Machine-learning estimates, not calculations

At the ML-HSE06 level, Te occupying one O site adjacent to one Te atom in place of a host O atom in polar orthorhombic HfO2 shows an association energy for Te_O(+2) + Te_O(+4) → Te_O–Te_O(+6) of 0.21 eV.
According to ML-estimated HSE06, Al-site Sr with an adjacent Al vacancy with charge -4 in α-Al2O3 has a migration energy of 2.66 eV.